Machine-learning estimates, not calculations

Formula & Space group & System & Functional & Remark & Result \\
\hline
monoclinic ZrO2 & P21/c & Ge at a site normally held by Zr next to Co at an interstitial site & ML-estimated HSE06 & shallow levels aren't counted & energy of the +3/+2 transition below the conduction band bottom 3.92 eV \\
α-Al2O3 & R-3c & interstitial Co next to interstitial Co & ML-HSE06 & - & neutral-state association energy 1.18 eV \\
bixbyite In2O3 & - & Cu on In's site next to interstitial K & surrogate HSE06 & - & binding energy evaluated at the conduction band's bottom 1.31 eV \\
InGaZnO4 & P2/m & first-neighbour pair formed by the Y_Zn substitutional defect and the O_i defect, an ordered alloy & estimated HSE06 & shallow levels aren't counted & transition level above valence band (+1/-1) 2.08 eV \\